# Output of a DFT surrogate for possibly hypothetical materials

[ML-r2SCAN+U] Ca3FeCo3Ag3F21 in C2/c, No. 15: formation energy from the elements = -2.66 eV/atom
[ML-r2SCAN+rVV10] BaZnPF in Cmce: predicted VBM–CBM gap = 0.84 eV
[ML-r2SCAN with hybrid band edges] GaN channel with an a-Al0.6Pa0.4S1.9 dielectric (remark: a learned potential made the glass; this method failed a lab check): conduction band discontinuity ΔE_c (positive if higher in Al0.6Pa0.4S1.9) = 1.25 eV
[ML-r2SCAN+rVV10 with HSE06 band edges] Mg2P2Se6 in R-3, Br on Se's site, in the growth that favours it most (remark: further charges may be stable): midgap formation energy = 1.42 eV
[ML-r2SCAN+U and HSE06] CuNiAl2(PO4)3·2H2O in C2/c, No. 15: high-frequency dielectric constant ε_∞ = 2.62
[ML-HSE06 + spin-orbit coupling] interface of MgCdS (68.75% Mg) with Hg0.375Cd0.625S0.25Te0.75, (001) orientation, at the in-plane lattice constant of CdTe (remark: this method failed a lab check): valence band discontinuity ΔE_v (positive if higher in Mg0.6875Cd0.3125S) = -1.19 eV
[ML-HSE06 on a learned potential's paths] CuGa2 in Fddd, No. 70, gallium vacancy hopping, path: the easiest: migration energy ΔE_m = 0.28 eV
[ML-GW (G0W0 from r2SCAN)] Sr2Zr3O8 in C2/m: predicted VBM–CBM gap = 6.33 eV